Properties predicted by machine learning for known or invented materials:

When Sr2B5 in C2/c is calculated with ML-r2SCAN, the Poisson ratio is 0.251.